Properties predicted by machine learning for possibly hypothetical materials (not first-principles results).

1. amorphous Hf36Zr29Sc28Ta7 oxide: ML-r2SCAN with HSE06's shift (remark: a learned potential made the glass; this method failed a lab check) predicted Tauc band gap 5.13 eV
2. amorphous Al-B-O-N (cation ratio Al:B = 60:40, N/(N+O) = 0.2): ML-r2SCAN with HSE06's shift (remark: a learned potential made the glass; this method failed a lab check) predicted Tauc band gap 5.55 eV